Machine-learning estimates, not calculations

| formula | space group | system | theory | remark | result |
|---|---|---|---|---|---|
| sapphire (alumina) | - | (B_Al + Se_O) complex | ML-hybrid DFT (HSE06) | shallow levels aren't counted | transition level above valence band (+3/+2) 0.75 eV |
| hafnium oxide (HfO2) | Pca2_1, No. 29 | (W_Hf + Zr_Hf) complex | estimated hybrid DFT (HSE06) | shallow levels aren't counted | transition level above valence band (+2/+1) 2.99 eV |